Estimates from a network trained on simulations for real and hypothetical materials.

When the InAg₆Mg₂ (411) surface (I4/mmm) is calculated with ML-RPBE, the OH adsorption energy (RPBE) is -0.5 eV. When the (012) surface of Pa3Co2Ni3Ge2 (Pmmm) is calculated with ML-r2SCAN meta-GGA, the r²SCAN adsorption energy of H is -0.9 eV. We ran ML-RPBE on the (001) surface of Sc4N5 (I4/m) and found that its Ead of C using RPBE is 2.3 eV. We ran ML-BEEF-vdW, on RPBE's structures on the In₃Pd₂Dy (101̄0) surface (P6₃/mmc) and found that its energy of adsorption Ead of sulfur at the BEEF-vdW level is -2.1 eV.